Estimates, from a fitted model

Each compound, then its ML-estimated enthalpy of formation [eV/atom]
Cmcm ScAl6 -0.29
LaRbLu₃Cs₂Cl₁₅ -2.54
Br6F6 -0.58
rhombohedral Ba₂S (R-3m, No. 166) -1.63
TlCoO₃ -1.06
LiNb₃S₆ -1.32
W₃Sn 0.18
MoAl₂ -0.29
Ca3SbSBr6Cl -1.81
MnO₄Pd₃ -1.02
In₀.₆Ga₀.₄N -0.32
Ca₀.₉₉Er₀.₀₁F₂.₀₀₇ -4.25
Yb₅Sn₄ -0.75
Hf₂Se₅ -1.35
Sr₂HgSe₃ -1.57
YLu₃O₆ -3.91